{"formula": "orthorhombic CaLaGe3", "sg": "Fddd", "case": "germanium vacancy (V_Ge) diffusion, path: the easiest", "xc": "ML-r2SCAN on a learned potential's paths", "migration barrier [eV]": 0.56}
{"formula": "monoclinic TlHg5F11", "sg": "C2/m", "case": "thallium hopping between interstitial positions, ion charge: 1, path: the easiest", "xc": "ML-r2SCAN+rVV10 on a learned potential's paths", "migration barrier [eV]": 0.59}
{"formula": "hexagonal Mg2Sb9Pd21N", "sg": "P63/mmc", "case": "magnesium hopping between interstitial positions, path: the easiest", "xc": "ML-r2SCAN on a learned potential's paths", "migration barrier [eV]": 1.06}
{"formula": "cubic RuAs12O20", "sg": "I23", "case": "arsenic vacancy (V_As) diffusion, ion charge: 2, path: the easiest", "xc": "ML-r2SCAN on a learned potential's paths", "migration barrier [eV]": 1.08}
{"formula": "orthorhombic ordered Sb2Te1.5S1.5", "sg": "Pmc21", "case": "antimony hopping between interstitial positions, ion charge: 1, path: the easiest", "xc": "ML-HSE06 on a learned potential's paths", "migration barrier [eV]": 0.52}
{"formula": "orthorhombic BaSr2Sn3O9", "sg": "Fdd2", "case": "tin vacancy (V_Sn) diffusion, ion charge: 2, path: the easiest", "xc": "ML-r2SCAN on a learned potential's paths", "migration barrier [eV]": 2.58}
{"formula": "Sr7La16Ge48Sb", "sg": "P6/mmm", "case": "Ge migration by the vacancy mechanism, path: the easiest", "xc": "ML-r2SCAN on a learned potential's paths", "migration barrier [eV]": 0.54}
{"formula": "orthorhombic ordered Ga0.5In0.5N", "sg": "Pmc21", "case": "nitrogen vacancy (V_N) diffusion, ion charge: -3, path: the easiest", "xc": "ML-HSE06 on a learned potential's paths", "migration barrier [eV]": 1.92}
{"formula": "hocartite (Ag2FeSnS4)", "case": "silver hopping between interstitial positions, ion charge: 1, path: the easiest", "xc": "ML-r2SCAN on a learned potential's paths", "migration barrier [eV]": 0.08}
{"formula": "monoclinic CH10Cl3MnNO2", "sg": "P21/c", "case": "manganese vacancy (V_Mn) diffusion, ion charge: 3, path: the easiest", "xc": "ML-r2SCAN on a learned potential's paths", "migration barrier [eV]": 1.14}
{"formula": "cubic Y3Al5O12", "sg": "Ia-3d", "case": "yttrium vacancy (V_Y) diffusion, ion charge: 3, path: the easiest", "xc": "ML-HSE06 on a learned potential's paths", "migration barrier [eV]": 2.90}
{"formula": "orthorhombic ScSb3O9", "sg": "Pbcn", "case": "scandium vacancy (V_Sc) diffusion, ion charge: 3, path: the easiest", "xc": "ML-HSE06 on a learned potential's paths", "migration barrier [eV]": 2.98}
{"formula": "rhombohedral LaBiNiGeO6", "sg": "R3", "case": "oxygen vacancy (V_O) diffusion, ion charge: -2, path: the easiest", "xc": "ML-HSE06 on a learned potential's paths", "migration barrier [eV]": 0.53}
{"formula": "tetragonal CaMoO4", "sg": "I41/a", "case": "calcium vacancy (V_Ca) diffusion, ion charge: 2, path: the easiest", "xc": "ML-r2SCAN on a learned potential's paths", "migration barrier [eV]": 1.96}
{"formula": "Cd2OSe", "sg": "I-42d", "case": "O migration by the vacancy mechanism, charge: -2, path: the easiest", "xc": "ML-HSE06 on a learned potential's paths", "migration barrier [eV]": 1.36}
{"formula": "Cr2MgSnSe4", "sg": "Pmn21", "case": "Cr migration by the vacancy mechanism, charge: 1, path: the easiest", "xc": "ML-r2SCAN on a learned potential's paths", "migration barrier [eV]": 1.03}
{"formula": "cubic ordered Hf0.75Ti0.25N", "sg": "Pm-3m", "case": "nitrogen vacancy (V_N) diffusion, path: the easiest", "xc": "ML-r2SCAN on a learned potential's paths", "migration barrier [eV]": 2.87}
{"formula": "PdCu4ZnSb", "sg": "P4/nmm", "case": "Sb migration by the vacancy mechanism, path: the easiest", "xc": "ML-r2SCAN on a learned potential's paths", "migration barrier [eV]": 1.03}
{"formula": "cubic La2Zr2BeGe4O16", "sg": "P-43m", "case": "beryllium hopping between interstitial positions, ion charge: 2, path: the easiest", "xc": "ML-r2SCAN on a learned potential's paths", "migration barrier [eV]": 1.07}
{"formula": "orthorhombic Bi2TeS2", "sg": "Immm", "case": "bismuth hopping between interstitial positions, ion charge: 3, path: the easiest", "xc": "ML-HSE06 on a learned potential's paths", "migration barrier [eV]": 0.64}
{"formula": "hexagonal Ir", "sg": "P63/mmc", "case": "iridium vacancy (V_Ir) diffusion, path: the easiest", "xc": "ML-r2SCAN on a learned potential's paths", "migration barrier [eV]": 2.24}
{"formula": "monoclinic Sr3As2F", "sg": "C2/c", "case": "fluorine vacancy (V_F) diffusion, ion charge: -1, path: the easiest", "xc": "ML-r2SCAN+rVV10 on a learned potential's paths", "migration barrier [eV]": 1.60}
{"formula": "orthorhombic Cs3SbSe4", "sg": "Pnma", "case": "selenium hopping between interstitial positions, path: the easiest", "xc": "ML-HSE06 on a learned potential's paths", "migration barrier [eV]": 0.54}
{"formula": "cubic Fe3Al", "sg": "Pm-3m", "case": "iron vacancy (V_Fe) diffusion, path: the easiest", "xc": "ML-r2SCAN on a learned potential's paths", "migration barrier [eV]": 0.98}